# Machine-learning estimates for materials that may not exist

Q: What does ML-DFT-r2SCAN give for tetragonal Co4RhW5 [P4/mmm]?
A: The E_f is 0.08 eV/atom.

Q: What does ML-r2SCAN+rVV10 with HSE06 band edges give for cubic TiN(100) on top of monoclinic HfO2(10-1), lattice match 2 (remark: this method failed a lab check)?
A: The barrier height Φ_Bn is 1.46 eV.

Q: What does ML-r2SCAN+rVV10 give for trigonal Mg2KRbAs2 [P-3m1]?
A: The G-modulus is 19.9 GPa.

Q: What does ML-r2SCAN+rVV10 with HSE06 band edges give for Cmcm ZrGe2(010) on Ia-3 Lu2O3(100) (remark: this method failed a lab check)?
A: The barrier height Φ_Bn is 1.59 eV.

Task: estimate the ML-r2SCAN with hybrid band edges result for GaN with an a-NbLuO4 overlayer (remark: a learned potential made the glass; this method failed a lab check).
Answer: CBO (NbLuO4 relative to GaN) 1.06 eV

Q: What does ML-GW (G0W0 from r2SCAN) give for F2YAu3Sn4 [Cc]?
A: The estimated energy gap is 0.57 eV.

Q: What does ML-r2SCAN+rVV10 with HSE06 band edges give for single-layer h-BN on a VSe2 electrode (remark: this method failed a lab check)?
A: The barrier height Φ_Bn is 3.90 eV.

Task: estimate the ML model of a learned potential result for Sr0.57Si0.43OxNy glass (N/(N+O) = 0.17).
Answer: ρ 3.83 g/cm3